These calculated values have been blurred a little, so none is exact

We ran approximate HSE06 on Si on Al's site next to Si on Al's site in θ-Al2O3 (space group C2/m) and found that its binding energy (positive if they attract) (Si_Al(-1) + Si_Al(+1) → Si_Al–Si_Al(0)) is 1.34 eV. We ran approximate HSE06 on a pair made of O on a lattice site and P on a lattice site (O_C–P_C) in C (space group Fd3̄m) and found that its binding energy (positive if they attract) (O_C(-1) + P_C(+1) → O_C–P_C(0)) is 2.54 eV. When a pair made of an As-for-N substitution and an O-for-N substitution (As_N–O_N) in gallium nitride GaN is calculated with approximate HSE06, the binding energy (positive if they attract) (Fermi level at mid-gap) is 0.07 eV. We ran approximate HSE06 on Zr on Hf's site next to a vacancy of O in monoclinic HfO2 (space group P21/c) and found that its binding energy (positive if they attract) (Fermi level at mid-gap) is 0.5 eV. When Ge on Si's site next to N on O's site in alpha-quartz SiO2 (space group P3221) is calculated with approximate HSE06, the binding energy (positive if they attract) (between neutral defects) is 0.72 eV. We ran approximate r²SCAN on Crᵢ migration in ordered ferroelectric HfZrO₄ (space group Pc) (3+ charge state, unpaired electrons: 3) and found that its migration barrier (along [1 0 0]) is 3.19 eV. When Mnᵢ migration in 4H-SiC (space group P6₃mc) (2+ charge state, unpaired electrons: 5) is calculated with approximate r²SCAN, the migration barrier (within the (0 0 1) plane) is 2.62 eV. When a pair made of a Cl-for-O substitution and a F-for-O substitution (Cl_O–F_O) in monoclinic ZrO₂ is calculated with approximate HSE06, the binding energy (positive if they attract) (Fermi level at mid-gap) is -0.19 eV.